Al2O3-SiO2-MgO-Ta2O5 glass (molar ratio 25.3:34.7:32:8) was studied in an ML model of a learned potential, where its mass density (ρ) equals 3.51 g/cm³.
Within ML-r2SCAN+rVV10, Ba6Zn9Ag2Au4 [R-3m] is found to have a plasma frequency ω_p of 3.20 eV.
Within ML-r2SCAN with HSE06's shift, Se60Ge22Sn10Te8 glass (remark: a learned potential made the glass; this method failed a lab check) is found to have a predicted Tauc gap of 1.22 eV.
Within ML-r2SCAN+rVV10, amorphous Ru80Ti20 oxide (remark: a learned potential made the glass) is found to have a ΔE_form of -1.87 eV atom⁻¹.
Be3Zn8Si32HgP8 [Amm2] was studied in ML-r2SCAN+rVV10, where its average electron effective mass equals 0.37 m₀.
TlNi3O6 [C2/m] was studied in ML-r2SCAN+U+rVV10, where its average electron effective mass equals 1.42 m₀.
Within ML-r2SCAN, CaCd2Si2O8 [P1] is found to have a formation energy of -2.29 eV atom⁻¹.
N-terminated diamond(111) with a NbAl3 overlayer was studied in ML-r2SCAN, where its areal energy density of the interface equals 4.31 J/m^2.
Within ML-r2SCAN, Fe3Au [Pnma] is found to have a formation energy of 0.10 eV atom⁻¹.
Within ML-r2SCAN, CaCu4Ni [Pmma] is found to have a plasma frequency ω_p of 4.55 eV.
amorphous Si56Y44 oxynitride with 32% N was studied in an ML model of a learned potential, where its mass density (ρ) equals 3.94 g/cm³.
Al(111) on BaWO4(001) (scheelite structure) was studied in ML-r2SCAN+rVV10 with HSE06 band edges, where its Φ_Bn equals 1.36 eV.
The point defect Se_F in Ag2HfF6 [P-62m] was studied in ML-r2SCAN with HSE06 band edges (remark: further charges may be stable), where its transition level ε(+/0) measured from the VBM equals 1.62 eV.
Within ML-r2SCAN+rVV10, ZrO2-SrO glass (molar ratio 97:3) (remark: a learned potential made the glass) is found to have a ΔE_form of -3.66 eV atom⁻¹.
La5Tl2Co3As2Pt9 [Cmm2] was studied in ML-PBEsol, where its shear elastic modulus equals 41.7 GPa.
Within ML-r2SCAN+rVV10 with HSE06 band edges, the cubic Bi2Ir2O7(100)/cubic CdTe(110) interface (remark: this method failed a lab check) is found to have a Φ_Bn of 0.43 eV.
Au on N's site in Ba3Al3N5 [P213] was studied in ML-HSE06 (remark: further charges may be stable), where its transition level ε(+/0) measured from the VBM equals 1.18 eV.
Within ML-r2SCAN, ZnTiSb(PO4)3 [R3c] is found to have an average electron effective mass of 21.3 m₀.
Within ML-HSE06, AuF2 [Pbca] is found to have a high-frequency dielectric constant of 3.83.
Na2LiBiI6 [R3] was studied in ML-r2SCAN+rVV10, where its average electron effective mass equals 1.21 m₀.
amorphous Si51Hf49 oxide was studied in ML-r2SCAN+rVV10 (remark: a learned potential made the glass), where its ΔE_form equals -3.29 eV atom⁻¹.
Within ML-r2SCAN+rVV10, Cd13Y2S16 [I-42m] is found to have a bulk modulus B of 58 GPa.
Within ML-HSE06, ZrNb2CrTe2Se6O2 [P3] is found to have a predicted E_gap of 0.16 eV.
CdSiS3 [C222_1] was studied in ML-r2SCAN+rVV10, where its formation energy equals -0.74 eV atom⁻¹.
TiNi5 [Cmmm] was studied in ML-r2SCAN+rVV10, where its bulk modulus B equals 221 GPa.
Within ML-r2SCAN, a dilute Cu solute in Te [P63/mmc] is found to have a solution energy relative to the elemental solute of 0.25 eV.
GaTi4SbO12 (100) [Immm] was studied in ML-r2SCAN, where its ionization potential equals 7.79 eV.
Within ML-r2SCAN, a pair of Sc_Cu and Cu_Sc antisite defects in Y3Sc6Ga9Cu2Ir [R-3m] (charge: 0) is found to have an antisite pair formation energy (nearby sites) of 1.39 eV.
AlGaN2(000-1) with a Ta3Sb overlayer was studied in ML-r2SCAN with HSE06 band edges (remark: this method failed a lab check), where its Φ_Bn equals 1.64 eV.
Within ML-r2SCAN+rVV10, Fe12H20O4 [P2_1] is found to have an effective mass of a hole (m*_h) of 8.9 m₀.
Sb49Bi45Ge6 glass was studied in ML-r2SCAN+rVV10 (remark: a learned potential made the glass), where its ΔE_form equals 0.08 eV atom⁻¹.
RbYS4 [P2_1] was studied in ML-r2SCAN, where its bulk modulus B equals 34.5 GPa.